Estimated by a model fitted to DFT

ML-HSE06 gives As in place of one Sn atom paired with a Sn vacancy in rutile SnO2 (P42/mnm) a binding energy (positive if they attract) (between neutral defects) of 2.34 eV. surrogate HSE06 gives the Be_Al-Mn_Al pair in α-Al2O3 a fixed-charge binding energy for Be_Al(+1) + Mn_Al(+1) → Be_Al–Mn_Al(+2) of 0.6 eV. ML-r2SCAN predicts that mobile interstitial Cr with charge +2 in GeO2 (rutile) has a migration energy of 0.95 eV. surrogate HSE06 gives F at a Si site beside C at a Si site in zinc-blende SiC (remark: shallow levels aren't counted) a +2/+1 charge-state transition energy above the VBM of 0.83 eV. ML-predicted HSE06 gives Sb on the Ge sublattice next to a single Co interstitial in germanium (remark: shallow levels aren't counted) a transition level above valence band (+2/0) of 0.65 eV. estimated HSE06 gives germanium at the gallium position next to an interstitial vanadium atom in β-Ga₂O₃ (C2/m, monoclinic) (remark: shallow levels aren't counted) a charge-state transition level (4+/3+) referenced to the VBM of 1.67 eV. estimated HSE06 gives a nearest-neighbor pair of Zn at a Zr site and Al on the Si site in zircon, ZrSiO4 a binding energy (attraction positive) for Al_Si(-1) + Zn_Zr(0) → Al_Si–Zn_Zr(-1) of 0.64 eV. ML-predicted r2SCAN predicts that the P_Rh–V_Rh complex in Rh (fcc) has a migration barrier of 1.23 eV. ML-estimated HSE06 predicts that S at a site normally held by N and the N vacancy on neighbouring sites in beta-Si3N4 has a binding energy of the complex formed via S_N(-1) + v_N(-2) → S_N–v_N(-3) of 1.41 eV. estimated HSE06 predicts that a complex of gold on the germanium site and sulfur on the silicon site in SiGe, ordered as zinc blende (the real alloy is random) has a neutral-state association energy of 2.04 eV. estimated HSE06 predicts that a vacancy of In next to interstitial Cl in cubic InP (F-43m) has a pair binding energy (v_In(-1) + Cl_i(+1) → v_In–Cl_i(0)) of 1.93 eV. estimated r2SCAN gives Pd atom at an interstitial site, q = 0 in zinc-blende GaP a kinetic barrier to long-range diffusion of 0.45 eV. estimated HSE06 predicts that a complex of a vanadium interstitial and a Cl-on-O substitution in sinoite (disilicon dinitride oxide) has an E_b for Cl(O)⁺ + vanadiumᵢ³⁺ -> (Cl(O)–vanadiumᵢ)⁴⁺ (positive means attraction) of -1.8 eV. estimated r2SCAN gives the 0 state of diffusing Be interstitials in Si (Fd-3m) (diamond-cubic) a rate-limiting migration barrier of 0.54 eV. ML-HSE06 gives substitutional gallium on the scandium sublattice beside beryllium replacing a scandium atom in bixbyite Sc2O3 a binding energy (positive if they attract) (between neutral defects) of 0.3 eV. estimated HSE06 predicts that a nearest-neighbor pair of a Cr interstitial and a V_In vacancy in InGaZnO4 (P2/m) (an ordered alloy) (remark: shallow levels aren't counted) has a ε(+3/+1) − E_V of 0.46 eV. estimated HSE06 predicts that the 1NN complex of substitutional C on the Hf site with one Cu atom in an interstitial position in monoclinic HfO2 (remark: shallow levels aren't counted) has a ε(+2/+1) above the valence band maximum of 2.44 eV. surrogate HSE06 predicts that a single Al atom replacing Si next to a single Ca atom replacing Si in α-quartz SiO2 has a complex binding energy for total charge 0 of 1.92 eV. ML-predicted HSE06 predicts that the Ba_In-Mn_i pair in bixbyite In2O3 has a binding energy in the neutral charge state of 2.37 eV. ML-estimated HSE06 predicts that the Al_Zr-Fe_i pair in monoclinic ZrO2 (P21/c) has a binding energy evaluated at mid-gap of 1.02 eV. ML-estimated HSE06 predicts that Li substituting for Y paired with interstitial F in bixbyite Y2O3 has a pair binding energy (Li_Y(0) + F_i(0) → Li_Y–F_i(0)) of 1.52 eV. ML-predicted HSE06 predicts that a nearest-neighbor pair of magnesium on the gallium site and substitutional gallium on the arsenic sublattice in zinc-blende GaAs has a binding energy evaluated at the valence band's top of 0.84 eV. estimated HSE06 predicts that the first-neighbour pair formed by one Ga atom in place of a host Hf atom and an extra Co atom between lattice sites in HfZrO4 (Pc) (an ordered alloy) (remark: shallow levels aren't counted) has a position of the +3/+2 level above the VBM of 0.92 eV. ML-predicted HSE06 predicts that a C_O substitution paired with a hydrogen atom at an interstitial site in anatase TiO2 (remark: shallow levels aren't counted) has a position of the +3/+1 level above the VBM of 3.01 eV. ML-HSE06 gives the Li_Mo-Sb_Mo complex in 2H-MoS2 (P63/mmc) a complex binding energy with E_F at mid-gap of 0 eV. ML-HSE06 predicts that a complex of the Y-on-Be substitution and Mg at a site normally held by Be at nearest-neighbour separation in wurtzite BeO (P63mc) (remark: shallow levels aren't counted) has a ε(+2/+1) − E_V of 0.17 eV. ML-estimated r2SCAN predicts that Hf migration by the vacancy mechanism in BAs (F-43m) (zinc-blende, on B's site, paired with a vacancy of B, charge 0) has a long-range migration barrier of 3.87 eV. ML-r2SCAN predicts that interstitial gold diffusion in LaAlO3 (R-3c) (rhombohedral, charge -1) has a migration barrier of 1.16 eV. surrogate HSE06 gives interstitial Mn diffusion in MgO (Fm-3m) (rock-salt, charge 0) a migration enthalpy of 0.29 eV. ML-HSE06 gives the As_N-In_Al pair in 2H-AlN a fixed-charge binding energy for As_N(+2) + In_Al(0) → As_N–In_Al(+2) of 0.23 eV. surrogate HSE06 predicts that a vacant O site next to a Mn_i interstitial in wurtzite ZnO has a neutral complex dissociation energy of 0.62 eV. ML-HSE06 gives the 1NN complex of substitutional W on the Zn site with a single Ga atom replacing Zn in ZnTe (F-43m) (remark: shallow levels aren't counted) a ε(+2/+1) above the valence band maximum of 0.61 eV.